Approximate values from a learned model for known or invented materials (not simulated directly)

Crystal & Symmetry & Case & Method & Remark & Result \\
\hline
(001) NbIn2Ga3CoO11 surface & P-1 & - & ML-DFT (r2SCAN) & - & ionization energy 5.6 eV \\
(010) BeV2Si21O48 surface & C2 & from the bulk band edges & ML-r2SCAN+rVV10 & - & ionization energy 8.2 eV \\
Ia-3 Mg3P2(110) on R-3m KSmS2(10-14) & - & - & ML-r2SCAN+rVV10 with HSE06 band edges & 4f levels left out & valence band offset (Mg3P2 relative to KSmS2) 1.0 eV \\
C16H20N2 & P21/c & (001) surface & ML-DFT (r2SCAN) & - & ionization energy 4.9 eV \\
Ni69B17Nb14 amorphous alloy & - & - & ML-DFT (r2SCAN) & a learned potential made the glass & mass density 8.6 g cm⁻³ \\
LaZr6Al8Co & P3m1 & - & ML-DFT (r2SCAN) & - & bulk modulus 108 GPa \\
Fr6Te2S & P-62m & - & ML-r2SCAN+rVV10 & - & me* 0.27 m₀ \\
Mg23Sb3N3 & P4mm & - & ML-DFT (r2SCAN) & - & predicted Eg 0.0 eV \\